ML estimates for real and hypothetical materials (not first-principles results).

With ML-r2SCAN+U, we obtain for Tb2Fe2O7 in Fd-3m an interband ε2 (1.25 eV) of 4.15.